{"formula": "amorphous NbTaO5 on Si", "xc": "ML-r²SCAN with hybrid band edges", "remark": "a learned potential made the glass; this method failed a lab check", "CBO (NbTaO5 relative to Si) [eV]": 0.3}